Estimates for ideal, clean interfaces

formula  theory  remark  work of interfacial separation [J m-2]
SrGa$_2$Te$_4$ (010)/BAs (111)B junction  ML-r2SCAN+rVV10  -  0.6
LiCl (100)/GaSb (110) junction  ML-r2SCAN+rVV10  -  0.2
Rb$_2$SnCl$_6$ (110)/ZnAl$_2$S$_4$ (110) junction  ML-r2SCAN+rVV10  -  0.3
Cmcm HfTe5(010) on I4/mmm TiAl3(101)  ML-r2SCAN+rVV10  -  1.1
YMg (110)/TiSi$_2$ (021) [Cmcm] junction  ML-r2SCAN+rVV10  -  2.7
BaAg$_5$ (0001)/AgGaS$_2$ (103) junction  ML-r2SCAN+rVV10  this method failed a lab check: work of separation  1.5
Sr$_3$Sn$_2$O$_7$ (100)/In$_4$Se$_3$ (010) junction  ML-r2SCAN+rVV10  -  0.5
Ta (100)/TaSe$_3$ (10$\bar{1}$) junction  ML-r2SCAN+rVV10  -  2.6